Compound, Theory, Remark, Electron injection barrier [eV]
L21 Co2MnAl(100) deposited on trigonal BaSb2O6(10-12), ML-r2SCAN+rVV10 with HSE06 band edges, this method failed a lab check, 0.6
Fm-3m PtIn2(110) on P42/mnm ZnF2(110), ML-r2SCAN+rVV10 with HSE06 band edges, this method failed a lab check, 1.2
C15 YRh2(110) deposited on tetragonal AlGaAs2(100) [zincblende (110)], ML-r2SCAN+rVV10 with HSE06 band edges, this method failed a lab check, 1.0
"L12 Ni3Si(100) deposited on tetragonal ZrO2(001), coincidence cell 2", ML-r2SCAN+rVV10 with HSE06 band edges, this method failed a lab check, 1.3
pyrite-type PdAs2(110) deposited on orthorhombic ScAlN2(010) [wurtzite (10-10)], ML-r2SCAN+rVV10 with HSE06 band edges, this method failed a lab check, 2.1
"bcc Ta(110) deposited on tetragonal Cu2ZnGeS4(110), coincidence cell 2", ML-r2SCAN+rVV10 with HSE06 band edges, this method failed a lab check, 0.6
"cubic CoSi(110) deposited on hexagonal AlN(0001)A, coincidence cell 2", ML-r2SCAN+rVV10 with HSE06 band edges, this method failed a lab check, 2.5
bcc Mo(110) deposited on trigonal CaZn2P2(0001), ML-r2SCAN+rVV10 with HSE06 band edges, this method failed a lab check, 0.6
rutile RuO2(100) deposited on tetragonal LaCuOSe(102), ML-r2SCAN+rVV10 with HSE06 band edges, this method failed a lab check, 2.3
"tetragonal YSi2(001) deposited on cubic NbRuSb(100), coincidence cell 3", ML-r2SCAN+rVV10 with HSE06 band edges, this method failed a lab check, 0.2
α-Pt2Si(112) deposited on cubic MgS(100), ML-r2SCAN+rVV10 with HSE06 band edges, this method failed a lab check, 1.7
CsCl-type PrCd(100) deposited on ferroelectric orthorhombic HfO2(110), ML-r2SCAN+rVV10 with HSE06 band edges, this method failed a lab check; 4f levels left out, 1.2
tetragonal Ni3P(110) deposited on trigonal Se(10-10), ML-r2SCAN+rVV10 with HSE06 band edges, this method failed a lab check, 0.9
monoclinic TaAs2(20-1) deposited on tetragonal BaAu2O4(112), ML-r2SCAN+rVV10 with HSE06 band edges, this method failed a lab check, 1.2
Im-3m Na(100) on I41/a BaMoO4(001), ML-r2SCAN+rVV10 with HSE06 band edges, this method failed a lab check, 0.3
fcc Pb(100) deposited on tetragonal AgAlSe2(110), ML-r2SCAN+rVV10 with HSE06 band edges, this method failed a lab check, 0.8